These calculated values have been blurred a little, so none is exact.

[approximate HSE06+SOC] The electron barrier from the first layer into the second for In0.3125Al0.6875N/Al0.875Ga0.125N on GaN(0001) is 1.08 eV.
Within approximate HSE06, the binding energy (positive if they attract) (between neutral defects) for the Si_In–Sn_In center in zinc-blende InP comes to about -0.13 eV.
The approximate HSE06 prediction for the transition level below conduction band (0/-1) of the Hᵢ defect in cuprite (Cu₂O) (remark: the host may rearrange around H_i(-1)) is 0.8 eV.
For monolayer SnSe stacked on monolayer SnS (remark: this method failed a lab check: barrier for holes), the approximate r²SCAN+rVV10 with HSE06 band edges hole barrier from the lower sheet into the upper is about -0.28 eV.
Method: approximate HSE06; property: transition level above valence band (+3/+2); structure: the N_O–Zn_Ga center in beta-Ga₂O₃ (C2/m); value: about 1.23 eV.
Evaluating the migration barrier (in all three dimensions) for interstitial Na diffusion in ordered Si₀.₅Ge₀.₅ (F4̄3m, ordered zinc-blende, charge state +1) with approximate r2SCAN gives 1.36 eV.
The shift of the band offsets (In0.5Ga0.5P less GaAs) that approximate HSE06 assigns to B in place of Ga or In at the interface of In0.5Ga0.5P on GaAs(001) (1.56×10¹⁴ per cm²) is about -0.02 eV.
